1. Hf5Ta5Cu4 (Cmce): ML-r2SCAN+rVV10 bulk modulus K 155 GPa